Q: What does ML-r2SCAN+rVV10 with HSE06 band edges give for Sr-ended SrSnO3(010) (orthorhombic perovskite structure) covered by Fe(110)?
A: The electron barrier height is 0.0 eV.

Task: estimate the ML-r2SCAN+rVV10 result for bilayer LuSBr (remark: this method failed a lab check).
Answer: W_sep 0.22 J/m²

Task: estimate the ML-r2SCAN+U result for orthorhombic Co3ZnO6 (Cmc2_1).
Answer: hole effective mass mh* 5 m₀

Task: estimate the ML-hybrid DFT (HSE06) result for monoclinic ordered Ba0.5Sr0.5ThN2 (P2_1/c).
Answer: clamped-ion dielectric permittivity ε(∞) 6.5

Q: What does ML-r2SCAN+rVV10 give for amorphous Si29.3Sr3.8Al1.7O65.1 (remark: a learned potential made the glass)?
A: The material density is 2.5 g/cm³.

Task: estimate the ML-DFT (r2SCAN) result for a neutral La vacancy in La3In5 (Cmcm) (La-rich).
Answer: formation enthalpy 2.7 eV

Task: estimate the ML-DFT-PBEsol result for hexagonal NbMnB (P-62m).
Answer: heat of formation -0.6 eV/atom

Task: estimate the ML-DFT (r2SCAN) result for KGe2O4 (P2/m).
Answer: compression modulus 57 GPa

Q: What does ML-r2SCAN+rVV10 give for the Pt3Sn(111)/1L-PbI2 junction?
A: The unrelaxed work of separation W_sep is 0.3 J/m².

Task: estimate the ML-DFT (r2SCAN) result for rhombohedral Ti3Al6VCo2 (R-3).
Answer: heat of formation -0.4 eV/atom

Q: What does ML-DFT (r2SCAN) give for orthorhombic EuCuGa2 (Cmcm) (remark: without LO-TO splitting)?
A: The maximum zone-center phonon frequency (no LO-TO splitting) is 209 cm⁻¹.

Task: estimate the ML-r2SCAN with HSE06 band edges result for a Mg dopant on an Y site in orthorhombic YAlO3 (yttrium monoaluminate) (Pnma) (remark: further charges may be stable).
Answer: (0/+) defect level above the top of the valence band 0.7 eV

Q: What does ML-DFT (r2SCAN) give for a dilute Y impurity in body-centered cubic elemental tantalum?
A: The ΔH_sol (elemental solute reference) is 2.1 eV.

Q: What does ML-r2SCAN+rVV10 give for the (001) surface of BaY2 (Cmcm)?
A: The work function is 2.8 eV.

Task: estimate the ML-DFT (r2SCAN) result for tetragonal Hf2Ti2CrNi4Ir3 (I4/mmm).
Answer: compression modulus 208 GPa

Task: estimate the ML-DFT (r2SCAN) result for tetragonal Hf4Mn3NbCrP2C7 (P-4m2).
Answer: compression modulus 200 GPa

Task: estimate the ML-DD-RSH-CAM result for Cd on Te's site in MgCd3Te4 (I-42m) (remark: further charges may be stable).
Answer: (-/0) defect level above the top of the valence band 2.2 eV

Q: What does ML-r2SCAN+rVV10 give for the (332) surface plane of tetragonal Zr2Si (dizirconium silicide) (I4/mcm)?
A: The work function is 4.0 eV.

Q: What does ML-DFT (r2SCAN) give for monoclinic Ba3Zn2Si3Ge2O11 (C2) (remark: without LO-TO splitting)?
A: The maximum zone-center phonon frequency (no LO-TO splitting) is 1052 cm⁻¹.

Task: estimate the ML-r2SCAN+rVV10 result for Cmcm BaPdS2(110) on R-3c Al2O3(01-12) (remark: this method failed a lab check).
Answer: ideal work of separation 0.6 J/m²

Task: estimate the ML-r2SCAN+rVV10 result for H31C23ClO10 (C2/m).
Answer: predicted energy gap 3.1 eV

Task: estimate the ML-r2SCAN with HSE06 band edges result for a Ni dopant on an Al site in orthorhombic Zn2Al4Ge5O18 (Cccm) (remark: further charges may be stable).
Answer: (-/0) defect level above the top of the valence band 2.7 eV

Q: What does ML-r2SCAN+rVV10 give for CrCuP2S6 (2L) (remark: this method failed a lab check)?
A: The W_sep is 0.27 J/m².

Q: What does ML-DFT (r2SCAN) give for Na and Mo on each other's sites in Na6Mg2MoBr12O2 (R-3) (charge: 0)?
A: The formation energy of a pair of neighbouring anti-site defects is 2.8 eV.

Task: estimate the ML model of a dielectric-dependent hybrid + SOC result for YScO3/La0.5Bi0.5ScO3 on SrTiO3(001) (remark: this method failed a lab check).
Answer: valence band offset (first layer relative to the second layer) -0.9 eV

Task: estimate the ML-r2SCAN+rVV10 with HSE06 band edges result for the Pt(111)/1L-arsenene junction (remark: this method failed a lab check).
Answer: electron barrier height 0.9 eV

Q: What does ML-r2SCAN, quasi-harmonic to first order give for Y6IrO12 (R-3)?
A: The direction-averaged linear expansion coefficient αL(300 K) computed with the r2SCAN functional is 8 ppm/K.

Task: estimate the ML-DFT (r2SCAN) result for a neutral vacancy on the Rh sublattice in monoclinic NiRh3Ge4 (Pm) (μ_Rh at the Rh-rich limit).
Answer: formation enthalpy 1.8 eV

Q: What does ML-DFT (r2SCAN) give for triclinic Ba3VSn3Hg3Ge2S19 (P1)?
A: The shear modulus of elasticity is 14 GPa.

Task: estimate the ML-r2SCAN with HSE06 band edges result for Nb on Hf's site in Hf3GeO8 (P-43m) (remark: further charges may be stable).
Answer: (-/0) defect level above the top of the valence band 4.8 eV

Task: estimate the ML-DFT (r2SCAN) result for the (132) surface plane of orthorhombic TeO2F (Imm2) (from the bulk band edges).
Answer: ionization potential 8.0 eV

Task: estimate the ML-r2SCAN+rVV10 result for amorphous aluminum-zinc-antimony-selenium (13 at.% Al, 12 at.% Zn, 29 at.% Sb and 46 at.% Se) (remark: a learned potential made the glass).
Answer: formation energy per atom -0.4 eV/atom